These calculated values have been blurred a little, so none is exact.

The approximate HSE value of the migration barrier (in all three dimensions) for Ru migration by the interstitial mechanism in GaAs (F-43m, zinc-blende, charge 0, unpaired electrons: 2) (remark: The search reached its limit of time before it had tried every likely hop, so a lower path is likelier than usual) is 0.64 eV.
Modelling As for Si in the film (site 3, with 7 Ti and 2 Si as neighbours) at a contact of amorphous Ti0.50(Si,Ge)0.50 on Si0.5Ge0.5, sample 2 with approximate r²SCAN (VASP, unrelaxed), one finds that the segregation energy from the bulk is about -0.7 eV.
For a pair made of zirconium incorporated on the lanthanum sublattice and a missing lanthanum atom in hexagonal La₂O₃ (remark: the host may rearrange around Zr_La–v_La(0); a level of Zr_La(0) may be missing; the host may rearrange around v_La(0)), the binding energy (positive if they attract) (between neutral defects) expected from approximate HSE is about 4.9 eV.
Approximate HSE migration barrier (in all three dimensions) for migration of the Hf(Ga)–v(Ga) pair in zinc-blende GaP (q = -2): 2.1 eV.
If you need the binding energy (positive if they attract) (Ag_Zn(-1) + Al_Zn(+1) → Ag_Zn–Al_Zn(0)) for a pair made of silver incorporated on the zinc sublattice and aluminum incorporated on the zinc sublattice in wurtzite ZnO, approximate PBE0 gives about 0.76 eV.
For reference, the approximate r²SCAN+rVV10 with HSE06 band edges hole barrier from the lower sheet into the upper for a bilayer with BN on top of phosphorene (remark: this method failed a lab check: barrier for holes) is about 1.45 eV.
For Y on Ca's site next to interstitial F in CaF2 (Fm-3m), the binding energy (positive if they attract) (between neutral defects) expected from approximate HSE is 7.10 eV.
For the hole barrier of 1L α-In₂Se₃ (octahedral In down) contacted by Au(111) (remark: this method failed a lab check: a barrier's change between two contacts, against spectra), approximate r²SCAN+rVV10 with HSE06 band edges yields about 2.31 eV.
System: Al0.4375Ga0.5625As/Ge on GaAs(110); functional: approximate HSE06+SOC; hole barrier from the first layer into the second: about -0.89 eV.
Checked the approximate r²SCAN transition level above valence band (+5/+4) for a pair made of carbon incorporated on the oxygen sublattice and the lithium interstitial in beta-Ga₂O₃ (C2/m) (remark: C_O–Li_i(+5) may not be converged; the host may rearrange around C_O–Li_i(+4); the host may rearrange around C_O–Li_i(+5)) and got 0.77 eV.
Using approximate r²SCAN, we find that the migration barrier (along [0 0 1]) for Zn migration by the interstitial mechanism in TiO2 (P42/mnm, rutile, charge +2) is 0.24 eV.
This section concerns a pair made of carbon incorporated on the oxygen sublattice and yttrium incorporated on the aluminum sublattice in α-Al₂O₃ (R3̄c) (remark: the host may rearrange around C_O–Y_Al(+2)), whose transition level below conduction band (+2/+1) in approximate HSE is about 5.5 eV.
Method: approximate r²SCAN; property: segregation energy (from the interior of InP); structure: substitutional Be on the Ga or In site at the In₀.₅Ga₀.₅As/InP(001) heterointerface (1.43×10¹⁴ per cm²); value: about -0.25 eV.
Density functional theory with approximate r²SCAN puts the energy relative to the main interface site (in place of Ge, in the sixth atomic layer of Ge) for Bi substituting for Ge or Si at the interface between Si₀.₅Ge₀.₅ and the Ge(001) substrate (1.55×10¹⁴ per cm²) (remark: the alloy is an ordered stand-in) at about 0.1 eV.
For the P-for-Si substitution at plane 2, site 1 (4-fold coordinated by Si) in a-Ni₀.₅₀Si₀.₅₀-on-Si contact sample 3, we find the approximate r²SCAN (Ansatz, unrelaxed, k points: 2) segregation energy from the bulk to be -1.0 eV.
Turning to a pair made of aluminum incorporated on the gallium sublattice and chlorine incorporated on the oxygen sublattice in monoclinic Ga₂O₃, the approximate r²SCAN lowest energy found relative to the nearest pair (charge +1, 4.4 Å apart) amounts to about -0.06 eV.
